Neural-network predictions for possibly hypothetical materials (not calculations):

crystal & symmetry & theory & result \\
\hline
orthorhombic Gd$_2$TiO$_5$ & - & ML-r2SCAN meta-GGA & ∂E$_g$/∂p 8 meV/GPa \\
C2H12F6N2O6As2U2 & P-1 & ML-r2SCAN+rVV10 shifted to the HSE06 gap & threshold energy for direct absorption of 1 per micrometer 3.51 eV \\
BaPdInSn2 & P4/nmm & ML-r2SCAN meta-GGA & product of resistivity and mean free path 20.4 ×10⁻¹⁶ Ω m² \\
Ba$_8$HfTi$_4$Sn$_3$O$_{24}$ & R$\bar{3}$m & ML-r2SCAN + spin-orbit coupling & VB spin-splitting coefficient α 0.0000 eV Å \\